# ML estimates for known or invented materials

Formula; Theory; Remark; Result
two-layer Fe3S4 slab; ML-r2SCAN+rVV10; this method failed a lab check; energy per unit area required to separate the layers 0.381 J/m^2
C2/c NdNbO4(22-1) deposited on R-3m RbLaO2(0001); ML-r2SCAN+rVV10 with HSE06 band edges; 4f levels left out; hole barrier from NdNbO4 into RbLaO2 -4.37 eV